film of trigonal SrMg2N2(0001) on trigonal Mg3Sb2(10-11) by ML-r2SCAN+rVV10 (remark: this method failed a lab check) => work of separation 1.0 J/m²
film of A15 W(111) on cubic CdTe(110) by ML-r2SCAN+rVV10 (remark: this method failed a lab check) => work of separation 2.2 J/m²
film of B2 NdCd(110) on hexagonal CaIn2P2(10-10) by ML-r2SCAN+rVV10 (remark: this method failed a lab check) => work of separation 1.3 J/m²
film of cubic ScAl3(110) on rhombohedral LaAlO3(11-20) by ML-r2SCAN+rVV10 (remark: this method failed a lab check) => work of separation 1.7 J/m²
Fm-3m CaF2(110) on I4/mmm Ba4As2O(001) by ML-r2SCAN+rVV10 (remark: this method failed a lab check) => work of separation 0.7 J/m²
film of trigonal Sm2O2S(01-11) on cubic BaSnO3(100) by ML-r2SCAN+rVV10 (remark: this method failed a lab check) => work of separation 1.7 J/m²
Fm-3m TiC(100) on Cmcm HfGe2(010) by ML-r2SCAN+rVV10 (remark: this method failed a lab check) => work of separation 2.5 J/m²
film of cubic ZnTe(110) on tetragonal InGaSb2(001) [zincblende (100)] by ML-r2SCAN+rVV10 (remark: this method failed a lab check) => work of separation 0.5 J/m²
Cmcm AgCuS(010) on P-3m1 La2O2Se(0001) by ML-r2SCAN+rVV10 (remark: this method failed a lab check) => work of separation 0.5 J/m²
film of hexagonal TaB2(10-11) on cubic FeSi(100) by ML-r2SCAN+rVV10 (remark: this method failed a lab check) => work of separation 3.5 J/m²
film of hexagonal Zr(0001) on monoclinic Ba3P14(011) by ML-r2SCAN+rVV10 (remark: this method failed a lab check) => work of separation 2.7 J/m²
film of Cu3Au-type NbIr3(111) on NaCl-type KH(110), lattice match 4 by ML-r2SCAN+rVV10 (remark: this method failed a lab check) => work of separation 1.6 J/m²
film of tetragonal MoSi2(001) on hexagonal Ru(10-11), lattice match 3 by ML-r2SCAN+rVV10 (remark: this method failed a lab check) => work of separation 5.3 J/m²
film of trigonal MgI2(0001) on rhombohedral GeSb2Te4(0001) by ML-r2SCAN+rVV10 (remark: this method failed a lab check) => work of separation 0.2 J/m²
film of cubic CaSe(100) on orthorhombic AlGaN2(010) [wurtzite (10-10)] by ML-r2SCAN+rVV10 (remark: this method failed a lab check) => work of separation 0.8 J/m²
film of tetragonal VNi3(112) on trigonal Sb2Te(0001) by ML-r2SCAN+rVV10 (remark: this method failed a lab check) => work of separation 1.9 J/m²
Fm-3m ZrO2(110) on Fm-3m Ba2MgWO6(100) by ML-r2SCAN+rVV10 (remark: this method failed a lab check) => work of separation 2.1 J/m²
Pbam PbZrO3(001) on I-42m Cu2WS4(001) by ML-r2SCAN+rVV10 (remark: this method failed a lab check) => work of separation 0.4 J/m²
film of loellingite FeAs2(101) on tetragonal SnO2(110) by ML-r2SCAN+rVV10 (remark: this method failed a lab check) => work of separation 1.4 J/m²
film of ilmenite-type CaSnO3(10-14) on fcc Cu(100), lattice match 4 by ML-r2SCAN+rVV10 (remark: this method failed a lab check) => work of separation 1.6 J/m²
film of cubic LuMg(100) on hexagonal WSe2(0001) by ML-r2SCAN+rVV10 (remark: this method failed a lab check) => work of separation 1.3 J/m²
film of L12 ScRh3(111) on cubic CdSe(111)A by ML-r2SCAN+rVV10 (remark: this method failed a lab check) => work of separation 1.9 J/m²
film of orthorhombic BaPd(010) on cubic ScPd3(100) by ML-r2SCAN+rVV10 (remark: this method failed a lab check) => work of separation 1.9 J/m²
film of cubic La(111) on rhombohedral CaSnF6(01-12) by ML-r2SCAN+rVV10 (remark: this method failed a lab check) => work of separation 3.5 J/m²